# Output of a DFT surrogate (not calculations)

Zn3RhNi2Sn3 (P-62m) by ML-DFT-r2SCAN -> lowest volume plasmon energy Ep 15.0 eV
CeCr2Al20 (Fd-3m, no. 227) by ML-DFT-r2SCAN -> interband imaginary permittivity ε″ at 1 eV 85
Ag7Zn5Sn (Imm2) by ML-DFT-r2SCAN -> lowest free-carrier plasma energy 4.68 eV
R-3c Ti2O3(01-12)/Pm-3n W(110) by ML-r2SCAN+rVV10 -> junction contact potential -1.53 eV
HfCrSnPd9 (P4/mmm, no. 123) by ML-DFT-r2SCAN -> C44 90.5 GPa
SnV2O6 (C2/m, no. 12), at a temperature of 300 K by ML-r2SCAN+U -> median velocity of the phonons responsible for heat conduction 3.64 km s⁻¹
Li5ZrPt4 (P4/mmm, no. 123) by ML-DFT-r2SCAN -> C12 80 GPa
Ba2NiAu (Pmc21, no. 26) by ML-DFT-r2SCAN -> absorptive part ε2 of the complex permittivity for 633 nm light 14.5
Ni4RhAg5 (P4/mmm, no. 123) by ML-DFT-r2SCAN -> interband imaginary permittivity ε″ at 1 eV 34.4
Mg2Al3CrS8 (R-3m) by ML-DFT-r2SCAN -> largest phonon band gap 0 cm⁻¹
NaAsS2 (R-3) by ML-DFT-r2SCAN -> clamped-ion polarisability 13.5 Å³ per formula unit
Sr2ZnSe3 (Cc, no. 9) by ML-r2SCAN and r2SCAN+rVV10 -> maximum polar-mode LO frequency ωLO 237 cm⁻¹